Values estimated by a neural network for possibly hypothetical materials (not first-principles results)

Calculations on Ti3Ge2O10 (Cmm2) with ML-r2SCAN yield a mean electron effective mass of 1.26 m_e.

Calculations on a neutral missing barium atom in Ba9 Bi3 In1 Te7 Y2 (P-62m) (μ_Ba at the Ba-rich limit) with ML-r2SCAN+rVV10 yield a formation energy of 2.88 eV.

Calculations on an YPd3/BP(001) Schottky contact with ML-r2SCAN with HSE06 band edges (remark: this method failed a lab check) yield an electron barrier of 1.19 eV.

With ML-r2SCAN+U, we obtain for Al3 Cl1 F15 S1 V4 (Pnn2) a shear modulus of 31.5 GPa.

With ML-r2SCAN+rVV10, we obtain for a (1 1 2)-oriented Mg1 Rh4 surface (P4/nmm) a surface energy of 2.31 J/m2.

With ML-r2SCAN, we obtain for Mn4 Rh1 Ti5 (P4/mmm) a phonon-limited resistivity at 300 K of 22.3 μΩ cm.

With ML-r2SCAN, we obtain for the interface between Hf3Re and amorphous HfO2 (remark: a learned potential made the glass; this method failed a lab check) an effective work function of 3.47 eV.

Calculations on LSO (Imm2) with ML-r2SCAN (remark: without LO-TO splitting) yield a highest zone-center phonon frequency of 977 cm-1.

Calculations on K3Na3Zn4F18 (P-6m2) with ML-HSE06 yield an estimated band gap of 0.00 eV.

Calculations on the (01-1) surface of HfZr3Nb2B4C (P-1) with ML-PBEsol yield a surface energy of 2.66 J/m2.

With ML-r2SCAN+rVV10 with HSE06 band edges, we obtain for CaFe2O4-type SrIn2O4(100) with a L10 MnPt(110) overlayer (remark: this method failed a lab check) an electron barrier of 0.56 eV.

With ML-r2SCAN, we obtain for amorphous B53Al33Mg9Si5 oxynitride with 25% N (remark: a learned potential made the glass) a static dielectric constant of 6.33.

With an ML model of the study of adsorption in HSE06+D4 (starting from r2SCAN's structures), we obtain for the (011) surface of VNi14Ga (Pmmm) an adsorption energy of C by HSE06+D4 of 1.75 eV.

Calculations on a dilute Si solute in Ga (P6/mmm) with ML-r2SCAN yield a heat of solution from its element of 0.71 eV.

With ML-r2SCAN+rVV10, we obtain for a-Al0.52Si0.27Ca0.14B0.07O1.565 (remark: a learned potential made the glass) a formation energy of -3.13 eV/atom.

Calculations on Fm-3m Au(111) on Fm-3m SrO(100) with ML-r2SCAN+rVV10 with HSE06 band edges (remark: this method failed a lab check) yield an electron barrier of 3.19 eV.

With an ML model of a dielectric-dependent hybrid with spin–orbit coupling, we obtain for the KTaO3/NaSbO3 interface, pseudomorphic on SrTiO3(001) (remark: this method failed a lab check) a hole barrier from the first layer into the second of 0.53 eV.

Calculations on Fe on Mg's site in CuMg2InS4 (I-42m) with ML-r2SCAN with HSE06 band edges (remark: further charges may be stable) yield a transition level above valence band (+1/0) of 0.86 eV.

Calculations on oxygen replacing fluorine in F8 Mg1 Sb2 (P21/c) with ML-r2SCAN with HSE06 band edges (remark: further charges may be stable) yield a transition level above valence band (+1/0) of 0.91 eV.

Calculations on a (0001)-oriented La12 Sn1 V6 surface (R-3) with ML-r2SCAN+rVV10 yield a work function of 3.10 eV.

Calculations on the (201) surface of Sc3HfAs4 (Cmmm) with ML-r2SCAN yield a surface energy of 0.76 J/m2.

Calculations on amorphous As64Si14Se22 with ML-HSE06 (remark: a learned potential made the glass) yield an estimated gap without tail states of 1.88 eV.

With ML-HSE06 with spin-orbit coupling where it matters, averaged at 300 K, over all directions, we obtain for Cd1 Te5 Zn4 (P21) a mean hole mass in HSE06 of 0.54 mₑ.

With ML-r2SCAN, we obtain for a (1 3 0)-oriented Hf1 N3 Zr5 surface (Cmmm) a work function of 3.44 eV.